Estimated by a model fitted to DFT

When hexagonal close-packed Os (10-11) deposited on CsCl-type TiRe (100) is calculated with ML-estimated r²SCAN+rVV10, the interfacial work of separation is 6.16 J m-2.

We ran ML-estimated r²SCAN+rVV10 on cubic Pd3Sn (110) deposited on pyrite CoS2 (100) and found that its interfacial work of separation is 1.84 J m-2.

When B2 HoHg (110) deposited on orthorhombic Bi2GeO5 (100) is calculated with ML-estimated r²SCAN+rVV10 (remark: this method failed a lab check: work of separation), the interfacial work of separation is 2.66 J m-2.

When monoclinic TaSe3 (001) deposited on orthorhombic GdScO3 (110) is calculated with ML-estimated r²SCAN+rVV10 (remark: this method failed a lab check: work of separation), the interfacial work of separation is 0.74 J m-2.